Compound, Symmetry, System, Functional, Formation enthalpy [eV]
Ba2Bi2Se5, "P-3m1, No. 164", "neutral bismuth vacancy, in the bismuth-rich limit", ML-r2SCAN+rVV10, 3.03
AgCuInAlTe4, "I-4, No. 82", "neutral copper vacancy, in the copper-rich limit", ML-r2SCAN+rVV10, 0.19
ZnBe2O3, "Cmc2_1, No. 36", "neutral oxygen vacancy, in the oxygen-rich limit", ML-r²SCAN, 5.69
MoHfN, "F-43m, No. 216", "neutral nitrogen vacancy, in the nitrogen-rich limit", ML-r²SCAN, 3.02